# Learned estimates of DFT results for possibly hypothetical materials (not first-principles results)

[ML-evGW0] Li3Cu2Ag3Hg2Te4Se2 (P1, No. 1): predicted bandgap energy = 0.85 eV
[ML-hybrid DFT (HSE06)] Sr3Nb2O8 (R-3), interstitial H (remark: further charges may be stable): (+1/0) defect level above the top of the valence band = 4.23 eV
[ML-hybrid DFT (HSE06)] V4O5(AsO4)2 (Pca2_1, No. 29): predicted bandgap energy = 2.68 eV
[ML-DFT (r2SCAN)] Sc4Ge5Te8Pb3S12 (P-1, No. 2): electronic dielectric permittivity ε_el (r2SCAN meta-GGA) = 8.8
[an ML model of a dielectric-dependent hybrid + SOC] interface of Bi0.5Y0.5ScO3 with Ag0.5K0.5NbO3 (substrate: La0.5Bi0.5ScO3(001)) (remark: this method failed a lab check): VBO (Y0.5Bi0.5ScO3 relative to K0.5Ag0.5NbO3) = 0.42 eV
[ML-r2SCAN+rVV10] KBrO2·3H2O (P-1, No. 2) (remark: without LO-TO splitting): highest optical phonon frequency at Γ = 3742 cm-1
[ML-PBE0] Tb2LuInGa2O9 (R-3c): ε(0) = 21.3
[ML-r2SCAN+rVV10] NpCuAs2 (001) surface (P4/nmm, No. 129): E_surf = 1.35 J/m^2
[ML-r2SCAN+D3] non-crystalline gallium-germanium-arsenic-tellurium-sulfur (12 at.% Ga, 5 at.% Ge, 26 at.% As, 10 at.% Te and 47 at.% S) (remark: a learned potential made the glass): energy of formation = -0.22 eV atom⁻¹
[ML-DFT (r2SCAN)] Bi2InGaO6 (P2_1/c, No. 14): predicted bandgap energy = 3.16 eV
[ML-r2SCAN+rVV10] I-4 Ni3P(101) on Fd-3m HfW2(111) (remark: this method failed a lab check): ideal work of separation (W_sep) = 5.22 J/m^2
[ML-DFT (r2SCAN)] amorphous Zn48In33Ga19 oxide (remark: a learned potential made the glass): low-frequency dielectric constant = 13.8
[ML-r2SCAN+rVV10] monoclinic ZrSe3(001) grown on orthorhombic Ag2BaSnS4(001) (remark: this method failed a lab check): ideal work of separation (W_sep) = 0.26 J/m^2
[ML-r2SCAN+U and HSE06] FeCrO4Cl (P4/nmm, No. 129): ε(0) = 9.9
[ML-DFT (r2SCAN)] a-Al2O3 covered by Fe3Zr (remark: a learned potential made the glass): work of separation with slabs frozen at the interface geometry = 2.91 J/m^2
[ML-r2SCAN+rVV10 with HSE06 band edges] Re(0001) on SnO2(110) (rutile structure): E_c − E_F at the interface = -0.14 eV
[ML-r2SCAN+U+rVV10] Cr3Se4 (R-3m, No. 166): E_f = -0.76 eV atom⁻¹
[ML-hybrid DFT (HSE06)] Na2HgPtF6 (P2_1, No. 4): ion-clamped dielectric constant = 2.53
[ML-DFT (PBEsol)] ZrCO4 (P2/c, No. 13): ε(0) = 14.3
[ML-r2SCAN+rVV10] Sr2Pt4Zn3Sb (P-4m2, No. 115): predicted bandgap energy = 0.00 eV
[ML-DFT (r2SCAN)] non-crystalline Si-Al-La-O (cation ratio Si:Al:La = 43:40:17) (remark: a learned potential made the glass): energy of formation = -3.15 eV atom⁻¹
[ML-DFT (r2SCAN)] SrFeSi (103) surface (P4/nmm, No. 129): electron work function = 3.06 eV
[ML-r2SCAN+rVV10] NdGdRuN (Cmcm), (010) surface: electron work function = 2.84 eV
[ML-DFT (r2SCAN)] Ba4Ta8SeO27 (Pnma, No. 62), Ba–Ta antisite pair, charge: 0: site-exchange energy for two neighboring atoms = 5.37 eV